Estimates, from a fitted model

# ML-estimated highest phonon frequency [cm-1]; ML-estimated Debye temperature [kelvin]
RhRb2C2 = 1900 201
CsO4W = 1000 191
Fe1.79Co2.21N = 580 389
Gd2W2C3 = 790 342
MgKO2 = 660 483
R32 InGa3(BS3)4 = 950 291
FeSrO2F = 630 416
RbTaCl6 = 370 132
Li2CoO2 = 710 515
Nd2GeO7C = 1300 421
ZnTe0.95Se0.05S3 = 390 229
CrNO4 = 1500 415
KP3 = 600 234
Zr0.18Hf0.82C0.87 = 640 547
SnCaLa2O6 = 650 430
Si2CoC2O7 = 1600 456